Estimates for ideal, clean interfaces

orthorhombic TiGe₂(010) on tetragonal CuAl₂(110)
functional: ML-estimated r²SCAN+rVV10
work per unit area to separate the interface into two free surfaces: 2.2 J m⁻²

trigonal Ta₂C(10-10) on rhombohedral AlF₃(01-12)
functional: ML-estimated r²SCAN+rVV10
remark: this method failed a lab check: work of separation
work per unit area to separate the interface into two free surfaces: 1.29 J m⁻²

Au(001) on Mo-ended Mo3Si(001) (A15 structure)
functional: ML-estimated r²SCAN+rVV10
remark: this method has passed no lab check, and failed one on pairs that react
reversible work per unit area to separate the interface into two free surfaces: 3.23 J m⁻²

MAX-phase Ti₂AlN(0001) on rhombohedral CaPtF₆(01-12)
functional: ML-estimated r²SCAN+rVV10
remark: this method failed a lab check: work of separation
work per unit area to separate the interface into two free surfaces: 6.56 J m⁻²

orthorhombic SrSnO₃(001) on perovskite PrScO₃(001)
functional: ML-estimated r²SCAN+rVV10
work per unit area to separate the interface into two free surfaces: 3.09 J m⁻²

monoclinic MoO₂(010) on L12 Ni₃Si(111)
functional: ML-estimated r²SCAN+rVV10
work per unit area to separate the interface into two free surfaces: 1.69 J m⁻²

trigonal TiTe₂(0001) on orthorhombic MgTi₂O₅(001)
functional: ML-estimated r²SCAN+rVV10
remark: this method failed a lab check: work of separation
work per unit area to separate the interface into two free surfaces: 0.31 J m⁻²

hexagonal Hf₃Al₃C₅(0001) on fcc Pt(110)
functional: ML-estimated r²SCAN+rVV10
work per unit area to separate the interface into two free surfaces: 4.86 J m⁻²